## AlAs1−xSbx (x = 0.375)/MgSe interface on a (110) GaAs substrate
ML-HSE06 + spin-orbit coupling results
remark: this method failed a lab check
VBO (AlAs0.625Sb0.375 − MgSe): 2.2 eV

## SrZnAsF [P4/nmm], Al on Zn's site, in the growth that favours it most
ML-r2SCAN with HSE06 band edges results
remark: further charges may be stable
midgap formation energy: 0.2 eV

## GaAs/InAs1−xPx (x = 0.5) interface on a (001) InP substrate
ML-HSE06 + spin-orbit coupling results
remark: this method failed a lab check
CBO (InAs0.5P0.5 − GaAs): -0.1 eV

## Ni2SeN [P321]
ML-r2SCAN+rVV10 results
predicted E_gap: 0.0 eV

## LaAsO3(10-1) surface [P21/m]
ML-RPBE results
C adsorption energy (RPBE): 4.8 eV

## P6/mmm BaAg5(0001) on P4/mmm NbRu(101)
ML-r2SCAN+rVV10 results
remark: this method failed a lab check
ideal work of separation (W_sep): 2.6 J/m^2

## KBe2ScF8 [C2/m]
ML-r2SCAN results
m_h*: 15 m_0

## amorphous Al69H19O12 at 2.498 g/cm³
ML-r2SCAN+rVV10 results
remark: a learned potential made the glass
energy of formation: -0.4 eV atom⁻¹

## ordered In0.125Ga0.875N [Cm], Mg_In
ML-r2SCAN with HSE06 band edges results
remark: further charges may be stable
ε(0/−) − E_v: 0.3 eV

## CaZrSe3 [Pnma], at 300 K
ML-r2SCAN+rVV10 results
isotopically pure κ_ph: 1.8 W m-1 K-1

## La7GdSi8O24(100) surface [Pnma]
ML-RPBE results
N adsorption energy (RPBE): 0.1 eV

## FeMo2HBr2F6 [C2/c]
ML-r2SCAN+U+rVV10 results
predicted E_gap: 2.1 eV

## amorphous 86Al2O3·14Nb2O5
ML-r2SCAN results
remark: a learned potential made the glass
zero-frequency dielectric constant: 11

## MgTe [P63mc], interstitial Mg
ML-DD-RSH-CAM results
remark: further charges may be stable
ε(+/0) − E_v: 3.0 eV

## Pd3Ag2Au4(001) surface [C2/m]
ML-r2SCAN results
adsorption energy E_ads of O at the r2SCAN level: 2.2 eV

## F-43m NbFeSb(110) on R-3m GeSb2Te4(0001)
ML-r2SCAN+rVV10 with HSE06 band edges results
VBO (NbFeSb − GeSb2Te4): -0.3 eV